ML estimates (not calculations):

ML-r2SCAN+rVV10 run on Mn(B₄H₄N₂)₂(SeBN)₂ (C2/m) finished: widest phononic band gap = 1302 1/cm
ML-r2SCAN + spin-orbit coupling run on LaBi₅N₃O₉ (Pmmm) finished: spin splitting of the valence band = 0.00 meV